Output of a DFT surrogate.

Formula & Symmetry & Theory & Result \\
\hline
Zn2Fe3Nb(PO4)6 & P21/m & ML-r2SCAN+U & Debye-averaged speed of sound 4.06 km s⁻¹ \\
BaCeIn4 & F-43m & ML-r2SCAN & reflectance at a wavelength of 550 nm 57.8 % \\